Calculated results with some random noise added

Compound; Space group; System; Functional; Remark; Result
beta-Ga2O3; -; first-neighbour pair formed by Zn at a site normally held by Ga and Ti at a site normally held by Ga; approximate HSE06; -; binding energy (positive if they attract) (Ti_Ga(+1) + Zn_Ga(-1) → Ti_Ga–Zn_Ga(0)) 0.85 eV
sapphire (Al2O3); -; C on Al's site next to La on Al's site; approximate HSE06; "C_Al–La_Al(+3) may not be converged; the host may rearrange around C_Al–La_Al(+3)"; +3/+2 charge-state transition energy above the VBM 0.12 eV
wurtzite GaN; -; Sc on Ga's site next to interstitial F; approximate HSE06; "Sc_Ga–F_i(+1) can rearrange into a lower defect; Sc_Ga–F_i can rearrange into a lower defect; the host may rearrange around Sc_Ga–F_i(+1)"; CBM-referenced depth of ε(+1/-1) 2.56 eV
HfZrO4; Pc; F on O's site next to a vacancy of O, an ordered alloy; approximate HSE06; -; fixed-charge binding energy for F_O(+1) + v_O(+2) → F_O–v_O(+3) -0.38 eV
monoclinic HfO2; P21/c; complex of Nb substituting for Hf and Sn substituting for Hf; approximate HSE06; -; transition level for -2/-3 relative to the VBM 5.05 eV
monoclinic ZrO2; -; complex of Al at a Zr site and substitutional Al on the Zr sublattice; approximate HSE06; -; ε(0/-2) above the valence band maximum 1.67 eV
4H-SiC; -; 1NN complex of H at an interstitial site with Ge on the Si sublattice; approximate HSE06; -; neutral-state association energy 0.11 eV